Estimated by a model fitted to DFT

surrogate r²SCAN+rVV10 predicts that Sc$_{3}$InN(100)/MgF$_{2}$(110) (remark: this method failed a lab check: work of separation) has a work of separation per unit area of 0.8 J/m2. surrogate r²SCAN+rVV10 gives TaN(10$\bar{1}$1) [P$\bar{6}$m2]/cubic CdS(110) (remark: this method failed a lab check: work of separation) a work of separation per unit area of 2.5 J/m2. surrogate r²SCAN+rVV10 predicts that Pm-3m Ti3AlC(100) on Pm-3n Nb3Sn(100) has a work of separation per unit area of 3.3 J/m2. surrogate r²SCAN+rVV10 gives In(110)/Pd$_{3}$Te$_{2}$(110) a work of separation per unit area of 1.8 J/m2. surrogate r²SCAN+rVV10 gives MnPd(001)/Cr(100) a work of separation per unit area of 4.4 J/m2. surrogate r²SCAN+rVV10 gives HfMo$_{2}$(100)/AuSn(0001) a work of separation per unit area of 3.8 J/m2. surrogate r²SCAN+rVV10 gives R-3c Ga2O3(01-12) on Imm2 SrSi6N8(010) a work of separation per unit area of 2.3 J/m2. surrogate r²SCAN+rVV10 gives Ni$_{2}$Ge(001)/Mg(0001) a work of separation per unit area of 2.8 J/m2. surrogate r²SCAN+rVV10 gives F-43m ScNiBi(110) on P63mc BeO(11-20) a work of separation per unit area of 0.5 J/m2. surrogate r²SCAN+rVV10 gives InP(100)/NdOBr(001) a work of separation per unit area of 0.4 J/m2. surrogate r²SCAN+rVV10 gives molybdenum disilicide-structured MoSi$_{2}$(101) covered by Al(001) (remark: this method has passed no lab check, and failed one on pairs that react) an interface separation energy of 2.7 J/m2. surrogate r²SCAN+rVV10 gives Fm-3m ScS(100) on C2/m CoGe(001) a work of separation per unit area of 2.5 J/m2.